Calculated results with some random noise added

Calculations on Sc substituting for Hf adjacent to N on the O sublattice in monoclinic HfO2 with approximate HSE06 yield a binding energy (positive if they attract) (N_O(-1) + Sc_Hf(-1) → N_O–Sc_Hf(-2)) of -0.58 eV.